Estimated by a model fitted to DFT

## P6/mmm MgB2(10-11) grown on Im-3m Ta(111)
ML-estimated r²SCAN+rVV10 results
work of separation: 3.6 J/m²

## Fd-3m LaMg2(111) grown on R-3m PtCoO2(01-12)
ML-estimated r²SCAN+rVV10 results
work of separation: 3.2 J/m²

## Pm-3m FeNi3(100) grown on Pbcn Mo2C(111)
ML-estimated r²SCAN+rVV10 results
work of separation: 4.4 J/m²

## Immm V3B4(001) grown on Pm-3m NdZn(110)
ML-estimated r²SCAN+rVV10 results
work of separation: 3.3 J/m²

## P-6m2 LiPd(0001) on P-6m2 WN(10-10)
ML-estimated r²SCAN+rVV10 results
work of separation: 2.7 J/m²

## I4/mmm Y2BiO2(101) grown on P63/mmc Co(0001)
ML-estimated r²SCAN+rVV10 results
work of separation: 1.7 J/m²

## P63/mmc Ti2GaN(0001) grown on R-3m RbDyS2(10-14)
ML-estimated r²SCAN+rVV10 results
remark: this method failed a lab check: work of separation
work of separation: 2 J/m²

## R-3 ZnTiO3(0001) on Fm-3m PrN(100)
ML-estimated r²SCAN+rVV10 results
work of separation: 1.5 J/m²

## Pm-3n V3Ge(111) grown on R-3m PtTe(0001)
ML-estimated r²SCAN+rVV10 results
work of separation: 2.7 J/m²

## P4/nmm Ba2OTe(001) on P63mc ZnO(10-10)
ML-estimated r²SCAN+rVV10 results
work of separation: 1.2 J/m²

## CeO2(110) (fluorite type) with an Ir(001) overlayer
ML-estimated r²SCAN+rVV10 results
remark: this method failed a lab check: a work of adhesion's change between two substrates
work of separation: 2.1 J/m²

## P4/mmm TiAl(001) grown on Pnma CoB(110)
ML-estimated r²SCAN+rVV10 results
work of separation: 5.7 J/m²

## I4/mmm Gd2BiO2(001) on P-3m1 Sm2O2S(0001)
ML-estimated r²SCAN+rVV10 results
remark: this method failed a lab check: work of separation
work of separation: 1.7 J/m²

## N-terminated Ta2N(0001) (ε-Fe2N type) with an Y(0001) overlayer
ML-estimated r²SCAN+rVV10 results
remark: this method has passed no lab check, and failed one on pairs that react
work of separation: 3.9 J/m²

## P2/c GdTaO4(001) grown on Pnma LaRhO3(100)
ML-estimated r²SCAN+rVV10 results
work of separation: 2 J/m²

## Cmc21 BaMgF4(010) grown on I-42d CuGaSe2(101)
ML-estimated r²SCAN+rVV10 results
work of separation: 0.3 J/m²